Surrogate-model predictions

Task: estimate the ML-estimated r²SCAN+rVV10 result for the cubic AuZn(110)/orthorhombic PdSi(111) interface.
Answer: work of separation 2.4 J/m²

Q: What does ML-estimated r²SCAN+rVV10 give for the D03 LaMg3(111)/monoclinic La2Si2O7(001) interface (remark: this method failed a lab check: work of separation)?
A: The work of separation is 1.6 J/m².

Task: estimate the ML-estimated r²SCAN+rVV10 result for the Pu2C3-type Y2C3(100)/B1 KF(100) interface (remark: this method failed a lab check: work of separation).
Answer: work of separation 0.6 J/m²

Q: What does ML-estimated r²SCAN+rVV10 give for the CuAu-type NbIr(100)/cubic CuI(100) interface (remark: this method failed a lab check: work of separation)?
A: The work of separation is 1.7 J/m².